# Learned estimates of DFT results (not simulated directly)

ML-r2SCAN with HSE06 band edges gives the TiFe₂Ga/AlGaN₂(000-1) interface (remark: this method failed a lab check) a Schottky barrier Φn of 1.49 eV. ML-r2SCAN with HSE06 band edges gives TiSe on N-terminated diamond(001) (remark: this method failed a lab check) a Schottky barrier Φn of 3.35 eV. ML-r2SCAN with HSE06 band edges predicts that LaC2 on InGaP2(110) (remark: this method failed a lab check) has a Schottky barrier Φn of 0.65 eV. ML-r2SCAN with HSE06 band edges predicts that NbCrN on AlN(10-10) (remark: this method failed a lab check) has a Schottky barrier Φn of 2.77 eV. ML-r2SCAN with HSE06 band edges gives the Yb/CdZnTe₂(110) interface (remark: this method failed a lab check) a Schottky barrier Φn of 0.05 eV. ML-r2SCAN with HSE06 band edges predicts that the NbCrN/O-terminated diamond(110) interface (remark: this method failed a lab check) has a Schottky barrier Φn of 3.30 eV. ML-r2SCAN with HSE06 band edges predicts that Ti5Sn3 on AlAs(001) (remark: this method failed a lab check) has a Schottky barrier Φn of 0.78 eV. ML-r2SCAN with HSE06 band edges gives Sc on 3C-SiC(110) (remark: this method failed a lab check) a Schottky barrier Φn of 0.55 eV. ML-r2SCAN with HSE06 band edges gives Pd2Ge on 4H-SiC(0001) (remark: this method failed a lab check) a Schottky barrier Φn of 1.53 eV. ML-r2SCAN with HSE06 band edges gives the MnSi/β-Ga₂O₃(100) interface (remark: this method failed a lab check) a Schottky barrier Φn of 0.24 eV. ML-r2SCAN with HSE06 band edges predicts that the Au₅Sn/SiGe(110) interface (remark: this method failed a lab check) has a Schottky barrier Φn of 0.86 eV. ML-r2SCAN with HSE06 band edges predicts that the Ti₃Ir/3C-SiC(100) interface (remark: this method failed a lab check) has a Schottky barrier Φn of 0.22 eV. ML-r2SCAN with HSE06 band edges gives the Pt₂Te₃/GaN(000-1) interface (remark: this method failed a lab check) a Schottky barrier Φn of 2.53 eV. ML-r2SCAN with HSE06 band edges predicts that the PtIn₂/GaAs(100) interface (remark: this method failed a lab check) has a Schottky barrier Φn of 0.78 eV. ML-r2SCAN with HSE06 band edges gives the Hf₃Si₂/In₂AsP(001) interface (remark: this method failed a lab check) a Schottky barrier Φn of 0.00 eV. ML-r2SCAN with HSE06 band edges gives the PtSn₂/SiGe(110) interface (remark: this method failed a lab check) a Schottky barrier Φn of 0.83 eV. ML-r2SCAN with HSE06 band edges predicts that Ag3Sb on ZnO(0001) (remark: this method failed a lab check) has a Schottky barrier Φn of -0.24 eV. ML-r2SCAN with HSE06 band edges predicts that the CrP₂/SiGe(110) interface (remark: this method failed a lab check) has a Schottky barrier Φn of 0.60 eV. ML-r2SCAN with HSE06 band edges gives the PtBi₂/N-terminated diamond(110) interface (remark: this method failed a lab check) a Schottky barrier Φn of 2.15 eV. ML-r2SCAN with HSE06 band edges gives the Mo₃Ga/Ge(100) interface (remark: this method failed a lab check) a Schottky barrier Φn of 0.57 eV. ML-r2SCAN with HSE06 band edges gives the WB/Si(100) interface, with segregated S (remark: this method failed a lab check) a Schottky barrier Φn of 0.46 eV. ML-r2SCAN with HSE06 band edges predicts that the NbAl₃/AlN(10-10) interface (remark: this method failed a lab check) has a Schottky barrier Φn of 2.50 eV. ML-r2SCAN with HSE06 band edges gives the VIr₃/InP(110) interface (remark: this method failed a lab check) a Schottky barrier Φn of 0.32 eV. ML-r2SCAN with HSE06 band edges predicts that TiC on AlN(10-10) (remark: this method failed a lab check) has a Schottky barrier Φn of 2.26 eV.